# Approximate values from a learned model for real and hypothetical materials (not simulated directly)

## rhombohedral RbSmSeS [R-3m]
ML-r2SCAN meta-GGA results
Fröhlich coupling constant α for electrons: 2.13

## orthorhombic Sr3Co2 [Immm]
ML-r2SCAN meta-GGA results
imaginary part of the interband dielectric function at 3 eV: 7.9

## orthorhombic YbBi2S4 [Pnma]
ML-r2SCAN meta-GGA results
cohesive energy: 3.58 eV atom⁻¹

## orthorhombic Sc3SbO7 [C2221]
ML-r2SCAN meta-GGA results
c-axis hole effective mass: 3.1 m_0

## orthorhombic HfS2O8 [Pma2]
ML-r2SCAN meta-GGA results
cell volume per atom: 12.9 A^3/atom

## Sr3BeTe4 [Cmmm]
ML-r²SCAN+rVV10 results
elastic stiffness C12: 15 GPa

## orthorhombic Be3Se4 [P21212]
ML-r²SCAN+rVV10 results
calculated density: 4.43 g/cc

## orthorhombic Ba8Sc4NiAg2Pd2 [Fmm2]
ML-r2SCAN meta-GGA results
imaginary part of the interband dielectric function at 1.5 eV: 17.8

## tetragonal SrPtAuSi2 [I-4m2]
ML-r2SCAN meta-GGA results
T_Debye: 275 K

## triclinic As7Si9 [P1]
ML-r2SCAN meta-GGA results
valence-band separation Ev1 − Ev2: 0.147 eV

## orthorhombic InBiSeS2 [Cmc21]
ML-r²SCAN+rVV10 results
predicted direct gap Eg^dir: 1.79 eV

## orthorhombic SrAu3Sn2 [Pnma]
ML-r2SCAN meta-GGA results
modulus of elasticity: 51 GPa

## hexagonal CoGe [P6/mmm]
ML-r2SCAN meta-GGA results
average phonon frequency ⟨ω⟩: 201 cm^-1

## monoclinic Sc2Zn3Ag9F24 [P21]
ML-r²SCAN shifted to the HSE06 gap results
optical birefringence (λ → ∞): 0.49

## NbAsS2 [P-3m1]
ML-r²SCAN+rVV10 results
vl: 3.95 km/s

## trigonal CoNiScSnGe [P3m1]
ML-r2SCAN meta-GGA results
DOS at EF: 0.379 per eV per atom